formula & space group & system & method & remark & result \\
\hline
BaHf$_x$Ti$_{1-x}$O$_3$ (x = 0.25)/CaSnO$_3$ heterojunction, strained to GdScO$_3$ (001) & - & - & an ML model of a dielectric-dependent hybrid + SOC & this method failed a lab check & hole barrier from the first layer into the second 0.81 eV \\
amorphous Al54La24Zr22 oxynitride with 49% N & - & - & ML-r²SCAN & a learned potential made the glass & static dielectric constant 18.4 \\
Ir3Ga4Ge3 & Im-3m & - & ML-r²SCAN & - & predicted band gap 0.00 eV \\
NiW$_2$O$_7$ & C2/c, monoclinic & - & ML-r²SCAN & - & predicted band gap 2.10 eV \\
DyPaO$_4$ & I4$_1$/amd, tetragonal & - & ML-r2SCAN, quasi-harmonic to first order & - & mean linear thermal expansion at 300 K by r2SCAN 8.8 10⁻⁶/K \\
Cs2SeO3 & P21/c & Cs migration by the interstitial mechanism, charge: 1, path: the easiest & ML-r2SCAN on a learned potential's paths & - & migration barrier 0.11 eV \\
Sr$_7$Al$_6$HfO$_{18}$ & R$\bar{3}$, rhombohedral & - & ML-r²SCAN & - & electronic permittivity by r2SCAN 3.02 \\
(103)-oriented AgCuCdGeSe$_4$ surface & I$\bar{4}$, tetragonal & - & ML-r2SCAN+rVV10 & - & surface energy 0.56 J/m2 \\
film of tetragonal AgAlTe$_2$(101) on cubic RuSi(110) & - & - & ML-r2SCAN+rVV10 with HSE06 band edges & - & valence offset (film less substrate) -0.56 eV \\
Fm-3m CsF(110) on P4/nmm PbBrF(001) & - & - & ML-r2SCAN+rVV10 with HSE06 band edges & - & valence offset (film less substrate) 0.74 eV \\
Li3NbS4 & I41/amd & - & ML-r2SCAN and r2SCAN+rVV10 & - & static permittivity 14.8 \\
amorphous La39Si39Pb22 oxide & - & - & ML-r2SCAN+rVV10 & a learned potential made the glass & density 5.59 g/cm³ \\